Estimates, from a fitted model

Columns: ML-estimated volume per atom [Å³]; ML-estimated bulk modulus [GPa]
B₂K₂O₇ | 13.95 25.1
CsCa₀.₉₉Tm₀.₀₁Cl₃ | 31.7 24.4
Ge₀.₂Ni₀.₈ | 11.22 191
Ce₂O₁₂Se₃ | 15.25 48.5
BBr₃Ga₆H₄ | 19.34 24.2
ClLa₂NdO₄ | 17.91 86
AsClO₇Pb₂ | 15.78 43.5
BiO₇TaY₂ | 13.63 136
KCrIO3 [P21/c] | 19.20 36.7
InP₃Sn | 22.2 58
CdCs₂F₆Na | 18.12 35.1
DyCoGe [Pnma] | 17.57 110
ErLiSi | 19.34 66
As₄Na₈Sn | 26.3 26.9
Ga₂O₇Si₂ | 10.92 145
Rb2Zn3S4O12 | 16.39 26.1